At the ML-r²SCAN level, ScNiRhGe3 (I4/mmm) shows an interband ε2 (0.75 eV) of 40.7.
According to ML-r²SCAN, LaAl₄Cu₂ (P4₂/mnm, No. 136) has an interband ε2 (0.75 eV) of 51.2.